Machine-learning estimates for possibly hypothetical materials (not calculations):

Calculations on YK<sub>3</sub>As<sub>2</sub>S<sub>8</sub> (No. 15) with ML-r²SCAN+rVV10 yield a frequency of the highest longitudinal optical (LO) mode at the Γ point of 469 1/cm. Calculations on a (021)-oriented Cu<sub>2</sub>CdO<sub>3</sub> surface (No. 65) with ML-r2SCAN meta-GGA yield an energy of occupied surface states above the valence band maximum of 0.153 eV.